Estimates, from a fitted model

Columns: ML-estimated static dielectric constant; ML-estimated high-frequency dielectric constant; ML-estimated bandgap [electron volts]; ML-estimated highest phonon frequency [cm⁻¹]; ML-estimated formation enthalpy [eV/atom]
Ti0.8Te0.2O2, 54 5.6 2.99 900 -2.8
Se2S, 9.0 7.1 2.08 340 0.00
TbNbTiO6, 28.3 4.9 3.50 860 -3.4
Ca2Ge2CoO7, 12.4 3.0 3.42 850 -2.4
K3.25Mo5H4Se2Br0.75O23, 8.7 3.4 3.32 1700 -1.7
Ga0.03Al0.97O2, 8.0 3.1 6.57 890 -2.8
Sr0.94Cd0.06CaTi2O6, 344 5.3 3.32 800 -3.4
triclinic NiAsO5H3 (space group #2), 6.7 2.9 4.05 2600 -1.3
PrYO3, 23.2 4.2 5.32 600 -3.8
PbSn0.2Ti0.8O3, 195 5.9 3.74 790 -2.3
NaMgVO4, 8.0 3.3 3.49 890 -2.6
TbHoO3, 19.5 3.9 5.38 620 -3.9
CaIF, 8.3 3.3 6.21 340 -3.0
Gd3HfIn3Te8Se3, 20.3 10 0.71 210 -1.1
NaNbTeO5, 20.8 4.2 3.54 890 -2.1
ZrNb2CdS8, 33.8 9 1.23 420 -1.1